amorphous Ge60Si40 oxide by ML-r²SCAN with HSE06's shift (remark: a learned potential made the glass; this method failed a lab check) => predicted optical band gap Eg from the Tauc plot 5.4 eV
amorphous Si54Bi31Al10Te5 oxide by ML-r²SCAN with HSE06's shift (remark: a learned potential made the glass; this method failed a lab check) => predicted optical band gap Eg from the Tauc plot 4.3 eV
glassy B₀.₇₈Sr₀.₁₄Si₀.₀₈Ox by ML-r²SCAN with HSE06's shift (remark: a learned potential made the glass; this method failed a lab check) => predicted optical band gap Eg from the Tauc plot 7.2 eV
glassy Se₀.₄₈Te₀.₄₅Ge₀.₀₇ by ML-r²SCAN with HSE06's shift (remark: a learned potential made the glass; this method failed a lab check) => predicted optical band gap Eg from the Tauc plot 0.8 eV